Estimated by a model fitted to DFT

At the surrogate HSE06 level, the S-on-O substitution next to Mo substituting for Ga in monoclinic Ga2O3 shows a binding energy (positive if they attract) (Mo_Ga(+3) + S_O(0) → Mo_Ga–S_O(+3)) of -0.1 eV.

According to ML-HSE06, the nearest-neighbour configuration of C on the Al sublattice and one Si atom in place of a host Al atom in wurtzite AlN (remark: shallow levels aren't counted) has a position of the +2/+1 level above the VBM of 3.39 eV.

At the ML-estimated HSE06 level, a complex of a vacant O site and interstitial N in monoclinic HfO2 (remark: shallow levels aren't counted) shows a +4/+3 level relative to the VBM of 1.29 eV.

According to ML-HSE06, an extra, interstitial Fe atom next to an extra, interstitial O atom in α-quartz SiO2 has a defect-pair binding energy for Fe_i(+2) + O_i(0) → Fe_i–O_i(+2) of 0.96 eV.

At the estimated HSE06 level, the Ga_W-N_Se pair in bulk 2H-WSe2 shows a charge-conserving binding energy for Ga_W(-1) + N_Se(-1) → Ga_W–N_Se(-2) of -0.24 eV.

At the surrogate HSE06 level, a nearest-neighbor pair of a Ni atom at an interstitial site and a F interstitial in 4H-SiC (remark: shallow levels aren't counted) shows a +2/+1 thermodynamic level (from VBM) of 0.26 eV.

According to ML-HSE06, one S atom in place of a host O atom as a nearest neighbour of the K_Zr substitutional defect in HfZrO4 [Pc] (an ordered alloy) (remark: shallow levels aren't counted) has a +3/+1 ionization level above the VBM of 1.75 eV.

At the estimated HSE06 level, the nearest-neighbour pair of Mn at an interstitial site and Cl occupying one O site in alpha-Al2O3 [R-3c] shows a binding energy (positive if they attract) (Fermi level at the valence band's top) of -1.33 eV.

At the surrogate HSE06 level, Mn substituting for Zr with the C-on-O substitution as its nearest neighbour in monoclinic ZrO2 [P21/c] (remark: shallow levels aren't counted) shows a location of ε(0/-1) above the valence band edge of 3.62 eV.

According to ML-estimated HSE06, In on the Si sublattice with an extra Mn atom between lattice sites as its nearest neighbour in diamond cubic Si has a binding energy for all-neutral constituents of 1.54 eV.